At the ML-r²SCAN+rVV10 level, melt-quenched amorphous Ta₀.₈₆P₀.₁₄O₀.₇₆₉N₁.₁₅₄ (remark: a learned potential made the glass) shows a formation energy of -1.89 eV/atom.
At the ML-r2SCAN meta-GGA level, melt-quenched amorphous Si₆₂B₄N₃₄ (remark: a learned potential made the glass) shows a formation energy of -0.46 eV/atom.
According to ML-r²SCAN+rVV10, melt-quenched amorphous Ag₁₆Ge₂₅Se₃₉S₂₀ (remark: a learned potential made the glass) has a formation energy of -0.16 eV/atom.
At the ML-r²SCAN+rVV10 level, amorphous Mg37La25Sn20W18 oxide (remark: a learned potential made the glass) shows a formation energy of -2.74 eV/atom.
At the ML-r²SCAN+rVV10 level, amorphous B67Hf33 oxynitride with 43% N (remark: a learned potential made the glass) shows a formation energy of -2.13 eV/atom.
At the ML-r²SCAN+rVV10 level, melt-quenched amorphous 72.8ZnO·15.6In₂O₃·11.6ZrO₂ (remark: a learned potential made the glass) shows a formation energy of -1.88 eV/atom.
According to ML-r²SCAN+rVV10, amorphous Nb70N30 oxide (remark: a learned potential made the glass) has a formation energy of -2.52 eV/atom.
At the ML-r²SCAN+rVV10 level, melt-quenched amorphous 72.8ZrO₂·15.6Ta₂O₅·11.6TiO₂ (remark: a learned potential made the glass) shows a formation energy of -3.45 eV/atom.
At the ML-r²SCAN+rVV10 level, melt-quenched amorphous 55B₂O₃·41Y₂O₃·4Sc₂O₃ (remark: a learned potential made the glass) shows a formation energy of -3.22 eV/atom.
According to ML-r²SCAN+rVV10, melt-quenched amorphous 82.4SiO₂·17.6In₂O₃ (remark: a learned potential made the glass) has a formation energy of -2.60 eV/atom.
According to ML-r2SCAN meta-GGA, melt-quenched amorphous W₁₆Si₇₀B₁₄ (remark: a learned potential made the glass) has a formation energy of 0.28 eV/atom.
According to ML-r2SCAN meta-GGA, melt-quenched amorphous Mo₄₅Ni₈B₄₇ (remark: a learned potential made the glass) has a formation energy of -0.12 eV/atom.